1. Mg2RhMnO6 (R-3): ML-r²SCAN (remark: without LO-TO splitting) ω$_{max}$(Γ) 666 cm⁻¹
2. NaHgO (C2/m): ML-r2SCAN+rVV10 (remark: without LO-TO splitting) ω$_{max}$(Γ) 527 cm⁻¹
3. SrTiGe$_{2}$O$_{7}$ (C2): ML-r²SCAN (remark: without LO-TO splitting) ω$_{max}$(Γ) 881 cm⁻¹
4. YWN3 (R3c): ML-r²SCAN (remark: without LO-TO splitting) ω$_{max}$(Γ) 972 cm⁻¹
5. kesterite-type Cu$_{2}$ZnGeSe$_{4}$: ML-r²SCAN (remark: without LO-TO splitting) ω$_{max}$(Γ) 253 cm⁻¹
6. Na$_{7}$Al$_{3}$O$_{8}$ (P$\bar{1}$): ML-r²SCAN (remark: without LO-TO splitting) ω$_{max}$(Γ) 856 cm⁻¹
7. TmAlO$_{3}$ (R$\bar{3}$c): ML-HSE06 (remark: without LO-TO splitting) ω$_{max}$(Γ) 773 cm⁻¹
8. KIn$_{23}$O$_{34}$ (Amm2): ML-HSE06 (remark: without LO-TO splitting) ω$_{max}$(Γ) 683 cm⁻¹
9. P$_{2}$O$_{5}$ (P4/n): ML-HSEsol (remark: without LO-TO splitting) ω$_{max}$(Γ) 1373 cm⁻¹
10. NaBaTiVO$_{6}$ (R3m): ML-r²SCAN (remark: without LO-TO splitting) ω$_{max}$(Γ) 870 cm⁻¹
11. CaCu(TeO$_{3}$)$_{2}$ (C2/c): ML-r²SCAN (remark: without LO-TO splitting) ω$_{max}$(Γ) 791 cm⁻¹
12. YZr$_{3}$Sb$_{2}$ (I4mm): ML-r²SCAN (remark: without LO-TO splitting) ω$_{max}$(Γ) 223 cm⁻¹
13. Cr$_{3}$Al$_{2}$C (P4$_{1}$32): ML-r²SCAN (remark: without LO-TO splitting) ω$_{max}$(Γ) 673 cm⁻¹
14. BaCo2In9 (P6/mmm): ML-r²SCAN (remark: without LO-TO splitting) ω$_{max}$(Γ) 260 cm⁻¹
15. Co$_{3}$Mo$_{4}$(PO$_{4}$)$_{6}$ (P$\bar{1}$): ML-r2SCAN+U (remark: without LO-TO splitting) ω$_{max}$(Γ) 1214 cm⁻¹
16. Cs$_{2}$Ga$_{2}$TePd$_{3}$S$_{6}$ (P1): ML-r²SCAN (remark: without LO-TO splitting) ω$_{max}$(Γ) 375 cm⁻¹
17. CaTi$_{2}$O$_{5}$ (Pbam): ML-r²SCAN (remark: without LO-TO splitting) ω$_{max}$(Γ) 845 cm⁻¹
18. Fr$_{2}$Ba$_{2}$Y$_{10}$NiS$_{19}$ (R$\bar{3}$m): ML-r²SCAN (remark: without LO-TO splitting) ω$_{max}$(Γ) 338 cm⁻¹
19. ordered Na$_{0.125}$Li$_{0.875}$F (P1): ML-r²SCAN (remark: without LO-TO splitting) ω$_{max}$(Γ) 589 cm⁻¹
20. FeGaSbO$_{6}$ (C2/c): ML-r2SCAN+U (remark: without LO-TO splitting) ω$_{max}$(Γ) 715 cm⁻¹
21. Ti$_{5}$SiSb$_{3}$ (Pnma): ML-r²SCAN (remark: without LO-TO splitting) ω$_{max}$(Γ) 411 cm⁻¹
22. Nd$_{2}$Mg$_{3}$Sc$_{3}$Cu$_{3}$O$_{16}$ (Cmcm): ML-r²SCAN (remark: without LO-TO splitting) ω$_{max}$(Γ) 740 cm⁻¹
23. Y$_{2}$GaSbSe$_{7}$ (Imma): ML-r²SCAN (remark: without LO-TO splitting) ω$_{max}$(Γ) 255 cm⁻¹
24. Ag$_{2}$InAlSe$_{4}$ (I$\bar{4}$): ML-r²SCAN (remark: without LO-TO splitting) ω$_{max}$(Γ) 349 cm⁻¹